Estimated by a model fitted to DFT

Compound, Method, Remark, Result
trigonal ThCu₂P₂(0001)/cubic BeTe(111)B junction, surrogate r²SCAN+rVV10, -, interface separation energy 1.1 J/m2
cubic TiTc(110)/tetragonal CdZnTe₂(100) [zincblende (110)] junction, surrogate r²SCAN+rVV10, this method failed a lab check: work of separation, interface separation energy 2 J/m2
tetragonal CuAu(110)/rhombohedral Ba₂NF(101̄4) junction, surrogate r²SCAN+rVV10, this method failed a lab check: work of separation, interface separation energy 1.4 J/m2
orthorhombic Cu₃Sn(021)/rhombohedral Sb(0001) junction, surrogate r²SCAN+rVV10, -, interface separation energy 0.8 J/m2
TaN-terminated TaN(0001) (ε-TaN type) with a Nb(110) overlayer, surrogate r²SCAN+rVV10, "this method has passed no lab check, and failed one on pairs that react", work of interfacial separation per unit area 4.2 J/m2
Fm-3m Li3Sb(111) on P-3c1 Mg4Nb2O9(0001), surrogate r²SCAN+rVV10, -, interface separation energy 1.2 J/m2
cubic ZnS(111)A/rhombohedral Bi₂Te₃(0001) junction, surrogate r²SCAN+rVV10, -, interface separation energy 0.3 J/m2
P63/mmc Mg(10-10) on I-43d Th3Sb4(110), surrogate r²SCAN+rVV10, this method failed a lab check: work of separation, interface separation energy 1.2 J/m2
R-3m Ti8C5(01-12) on R-3m KLaS2(10-14), surrogate r²SCAN+rVV10, this method failed a lab check: work of separation, interface separation energy 0.9 J/m2
GeO₂(101) (rutile type) with an Ag(001) overlayer, surrogate r²SCAN+rVV10, this method failed a lab check: a work of adhesion's change between two substrates, work of interfacial separation per unit area 1.2 J/m2
rhombohedral PtCoO₂(011̄2)/tetragonal IrO₂(100) junction, surrogate r²SCAN+rVV10, -, interface separation energy 2.1 J/m2
hexagonal TaB₂(101̄1)/cubic BAs(111)B junction, surrogate r²SCAN+rVV10, this method failed a lab check: work of separation, interface separation energy 2 J/m2
cubic Ni(110)/rhombohedral Ga₂O₃(011̄2) junction, surrogate r²SCAN+rVV10, this method failed a lab check: work of separation, interface separation energy 1.9 J/m2
cubic CuI(111)B/trigonal AlPO₄(0001) junction, surrogate r²SCAN+rVV10, -, interface separation energy 0.3 J/m2
cubic NiAl(111)/orthorhombic CaAg(001) junction, surrogate r²SCAN+rVV10, -, interface separation energy 2.4 J/m2
rhombohedral Mo₃Te₄(112̄0)/cubic AlAs(110) junction, surrogate r²SCAN+rVV10, this method failed a lab check: work of separation, interface separation energy 0.6 J/m2
tetragonal Ti₃Ge(101)/orthorhombic FeAs₂(010) junction, surrogate r²SCAN+rVV10, this method failed a lab check: work of separation, interface separation energy 3 J/m2
Pna21 CdP2(100) on P21/c TaON(100), surrogate r²SCAN+rVV10, -, interface separation energy 1 J/m2
Sr(111) on HfSi(111) (FeB structure), surrogate r²SCAN+rVV10, "this method has passed no lab check, and failed one on pairs that react", work of interfacial separation per unit area 1.6 J/m2
fluorite-type CdF₂(110) with an Ag(001) overlayer, surrogate r²SCAN+rVV10, this method failed a lab check: a work of adhesion's change between two substrates, work of interfacial separation per unit area 0.9 J/m2
monoclinic ZrTe₃(001)/cubic MgCu₂(110) junction, surrogate r²SCAN+rVV10, -, interface separation energy 1.3 J/m2
hexagonal Sr(101̄1)/cubic Al(111) junction, surrogate r²SCAN+rVV10, -, interface separation energy 1.4 J/m2
cubic ScPt₃(100)/hexagonal Hf₅Ge₃(0001) junction, surrogate r²SCAN+rVV10, -, interface separation energy 5.2 J/m2
tetragonal ZrO₂(101)/monoclinic Nb₂O₅(001) junction, surrogate r²SCAN+rVV10, -, interface separation energy 1.8 J/m2
tetragonal BaNb₇O₉(001)/cubic ScAl₃(111) junction, surrogate r²SCAN+rVV10, -, interface separation energy 1.3 J/m2
orthorhombic PtSi(101)/cubic Co(110) junction, surrogate r²SCAN+rVV10, -, interface separation energy 3.6 J/m2
R-3m Pt2Te3(0001) on P6/mmm YSi2(10-11), surrogate r²SCAN+rVV10, -, interface separation energy 0.6 J/m2
hexagonal LaBr₃(101̄0)/trigonal AgScSe₂(101̄2) junction, surrogate r²SCAN+rVV10, -, interface separation energy 0.5 J/m2
cubic Si(111)/tetragonal ZnGeAs₂(110) junction, surrogate r²SCAN+rVV10, -, interface separation energy 1.8 J/m2
ζ-Fe2N-type Mo₂C(111) with an Au(001) overlayer, surrogate r²SCAN+rVV10, "this method has passed no lab check, and failed one on pairs that react", work of interfacial separation per unit area 3 J/m2
P-3m1 Ag2F(01-11) on Fd-3m Ti2C(100), surrogate r²SCAN+rVV10, -, interface separation energy 2.8 J/m2
orthorhombic ZrGe(110)/hexagonal MoP(101̄1) junction, surrogate r²SCAN+rVV10, -, interface separation energy 2.9 J/m2